Properties predicted by machine learning for real and hypothetical materials (not simulated directly)

When SrO₂(001) covered by PbS(110) is calculated with ML-r²SCAN+rVV10 with HSE06 band edges, the Ev(film) - Ev(substrate) is 1.82 eV.

When Si₂CN₄(100) covered by monoclinic HfZrO₄(001) [ferroelectric hafnia (100)] is calculated with ML-r²SCAN+rVV10 with HSE06 band edges, the Ev(film) - Ev(substrate) is -1.37 eV.

When Sr₂B₂O₅(101) covered by Y₂O₃(110) is calculated with ML-r²SCAN+rVV10 with HSE06 band edges, the Ev(film) - Ev(substrate) is 0.49 eV.

We ran ML-r²SCAN+rVV10 with HSE06 band edges on orthorhombic CaSnO₃(001) covered by BeS(110) and found that its Ev(film) - Ev(substrate) is 2.04 eV.

We ran ML-r²SCAN+rVV10 with HSE06 band edges on Mg₂PN₃(100) covered by SrSe(100) and found that its Ev(film) - Ev(substrate) is -0.15 eV.

We ran ML-r²SCAN+rVV10 with HSE06 band edges on BiO₂(100) covered by BeO(11-20), lattice match 3 and found that its Ev(film) - Ev(substrate) is -1.47 eV.

We ran ML-r²SCAN+rVV10 with HSE06 band edges on ZnTe(100) covered by SrSnO₃(010) and found that its Ev(film) - Ev(substrate) is -2.23 eV.

When AlSb(110) covered by AlInN₂(010) [wurtzite (10-10)] is calculated with ML-r²SCAN+rVV10 with HSE06 band edges, the Ev(film) - Ev(substrate) is -1.50 eV.

We ran ML-r²SCAN+rVV10 with HSE06 band edges on GaAs(110) covered by LiO(11-20) and found that its Ev(film) - Ev(substrate) is -2.04 eV.

We ran ML-r²SCAN+rVV10 with HSE06 band edges on I4/mcm SrS2(100) on P21/c TaON(111) and found that its Ev(film) - Ev(substrate) is 1.99 eV.

When MgAl₂C₂(0001) covered by hexagonal MoTe₂(0001) is calculated with ML-r²SCAN+rVV10 with HSE06 band edges, the Ev(film) - Ev(substrate) is -0.61 eV.

When AlInN₂(010) [wurtzite (10-10)] covered by SrMnO₃(111) is calculated with ML-r²SCAN+rVV10 with HSE06 band edges, the Ev(film) - Ev(substrate) is -0.50 eV.

We ran ML-r²SCAN+rVV10 with HSE06 band edges on cubic CuI(100) covered by OsAs₂(010) and found that its Ev(film) - Ev(substrate) is -0.20 eV.

When R3m MoS2(0001) on Fm-3m ZrO2(111), fit 2 is calculated with ML-r²SCAN+rVV10 with HSE06 band edges, the Ev(film) - Ev(substrate) is 2.25 eV.

When RbSmO₂(10-11) covered by CaS(100) is calculated with ML-r²SCAN+rVV10 with HSE06 band edges (remark: 4f levels left out), the Ev(film) - Ev(substrate) is 1.22 eV.

When AgGaTe₂(110) covered by PbS(100), lattice match 2 is calculated with ML-r²SCAN+rVV10 with HSE06 band edges, the Ev(film) - Ev(substrate) is -0.06 eV.

When AlP(111)A covered by MgS(100) is calculated with ML-r²SCAN+rVV10 with HSE06 band edges, the Ev(film) - Ev(substrate) is -1.49 eV.

We ran ML-r²SCAN+rVV10 with HSE06 band edges on PtS(101) covered by Cu₂HgGeS₄(110) and found that its Ev(film) - Ev(substrate) is -0.07 eV.

We ran ML-r²SCAN+rVV10 with HSE06 band edges on rhombohedral InSe(0001) covered by BaMgF₄(010) and found that its Ev(film) - Ev(substrate) is -4.33 eV.

When ScAlO₃(001) covered by Gd₃NbO₇(100) is calculated with ML-r²SCAN+rVV10 with HSE06 band edges (remark: 4f levels left out), the Ev(film) - Ev(substrate) is 0.10 eV.

We ran ML-r²SCAN+rVV10 with HSE06 band edges on LaBO₃(100) covered by AlF₃(0001), lattice match 2 and found that its Ev(film) - Ev(substrate) is -3.60 eV.

We ran ML-r²SCAN+rVV10 with HSE06 band edges on trigonal SiO₂(01-11) covered by MgAl₂O₄(100) and found that its Ev(film) - Ev(substrate) is 0.60 eV.

When PbSe(110) covered by TlF(100) is calculated with ML-r²SCAN+rVV10 with HSE06 band edges, the Ev(film) - Ev(substrate) is -1.72 eV.

When CaTe(100) covered by KH(100) is calculated with ML-r²SCAN+rVV10 with HSE06 band edges, the Ev(film) - Ev(substrate) is -1.85 eV.